Estimated by a model fitted to DFT

{"formula": "polar orthorhombic HfO2", "sg": "Pca2_1", "case": "Ni_i-Si_Hf complex", "xc": "estimated HSE06", "remark": "shallow levels aren't counted", "charge-state transition level (−4/−3) referenced to the VBM [eV]": 5.66}
{"formula": "hexagonal La2O3", "sg": "P-3m1", "case": "In on La's site next to Si on La's site", "xc": "estimated HSE06", "remark": "shallow levels aren't counted", "charge-state transition level (−1/+1) referenced to the VBM [eV]": 4.56}